Estimated by a model fitted to DFT

Crystal & Method & Remark & Work of interfacial separation [J/m²] \\
\hline
R-3m Ca2PI(10-14) on P-4m2 InGaP2(100) [zincblende (110)] & surrogate r2SCAN+rVV10 & - & 0.6 \\
hexagonal NbAu$_2$(11$\bar{2}$0)/hexagonal ZrB$_2$(10$\bar{1}$1) junction & surrogate r2SCAN+rVV10 & - & 3.4 \\
orthorhombic lanthanum chromite (110) covered by L10 platinum manganese (110) & surrogate r2SCAN+rVV10 & this method failed a lab check: work of separation & 1.7 \\
spinel ZnCr$_2$O$_4$(100)/matlockite-type BaHCl(101) junction & surrogate r2SCAN+rVV10 & - & 1.4 \\
cubic ScAl$_3$(111)/ε-GaSe(0001) junction & surrogate r2SCAN+rVV10 & this method failed a lab check: work of separation & 0.4 \\
Im-3m W(110) on Pm-3m CoAl(110) & surrogate r2SCAN+rVV10 & - & 5.2 \\
monoclinic CuNbO$_3$(110)/trigonal BiPO$_4$(10$\bar{1}$0) junction & surrogate r2SCAN+rVV10 & - & 1.2 \\
hexagonal LaCu$_2$(10$\bar{1}$1)/cubic BaNbO$_3$(100) junction & surrogate r2SCAN+rVV10 & - & 2 \\
Pnma Nb2C(100) on Pnnm NiSb2(101) & surrogate r2SCAN+rVV10 & - & 2.5 \\
tetragonal CdSnAs$_2$(110)/cubic GeTe(110) junction & surrogate r2SCAN+rVV10 & - & 0.8 \\
4H SiC(0001)B/cuprite Cu$_2$O(111) junction & surrogate r2SCAN+rVV10 & - & 2.5 \\
cubic SrCl$_2$(111)/palmierite-type Ba$_3$P$_2$O$_8$(0001) junction & surrogate r2SCAN+rVV10 & - & 0.2 \\